Surrogate-model predictions

With surrogate r2SCAN+rVV10, we obtain for monoclinic Ti8Se3 (001) on top of cubic KMgF3 (110) (remark: this method failed a lab check: work of separation) a separation work of 0.86 J/m2.